Machine-learning estimates, not calculations

| formula | method | remark | work of separation [J/m²] |
|---|---|---|---|
| I4/mcm Hf2Ge(101) on P-3m1 Rb2PtC2(10-10) | ML-r2SCAN+rVV10 | this method failed a lab check: work of separation | 0.4 |